orthorhombic Zn<sub>2</sub>GeO<sub>4</sub> (zinc orthogermanate) (No. 50)
functional: ML-r2SCAN
remark: without LO-TO splitting
highest Γ-point phonon frequency: 807 cm-1